Task: estimate the ML-DFT (r2SCAN) result for a neutral magnesium monovacancy in Mg$_3$Au$_2$Sn in P$\bar{3}$m1 (Mg-rich).
Answer: E$_{form}$ 0.58 eV

Task: estimate the ML-DFT (r2SCAN) result for NaLi$_2$YAs$_2$ in P$\bar{3}$m1.
Answer: m$_e$* 0.50 m₀

Q: What does ML-hybrid DFT (HSE06) give for Ba3BiTe2O9 in P-3m1?
A: The predicted electronic band gap is 0.00 eV.

Task: estimate the ML-hybrid DFT (HSE06) result for Cs2Ca2(SeO4)3 in P213.
Answer: total (electronic + ionic) dielectric constant 7.0

Q: What does ML-r2SCAN+U give for Mg$_4$Co$_5$S$_3$O$_{18}$ in C2/c?
A: The m$_e$* is 18.5 m₀.

Task: estimate the ML-r2SCAN+U result for TiIr$_2$O$_6$ in P2$_1$/c (remark: without LO-TO splitting).
Answer: highest-frequency Γ mode without LO–TO splitting 746 cm⁻¹

Task: estimate the ML-r2SCAN+rVV10 result for Rb$_2$ScSbSe$_4$ in Cc.
Answer: Tr(κ$_L$)/3 of the isotopically pure material at 300 K (BTE, r2SCAN functional) 0.60 W/(m·K)

Task: estimate the ML-r2SCAN with HSE06's shift result for melt-quenched amorphous Sn-Mg-Si-O (cation ratio Sn:Mg:Si = 65:22:13) (remark: a learned potential made the glass; this method failed a lab check).
Answer: predicted optical band gap (Tauc) 2.85 eV